Machine-learning estimates, not calculations

Compound, Functional, Remark, Ideal work of separation [J/m²]
film of trinickel boride (010) on barium hydride (001), ML-predicted r2SCAN+rVV10, this method failed a lab check: work of separation, 2
film of iridium oxide (110) on trivanadium silicide (110), ML-predicted r2SCAN+rVV10, -, 5.3
film of Ru5Si3(100) on RbTmO2(10-14), ML-predicted r2SCAN+rVV10, this method failed a lab check: work of separation, 1.6
film of PtCoO2(0001) on Ti6O(0001), ML-predicted r2SCAN+rVV10, -, 7.8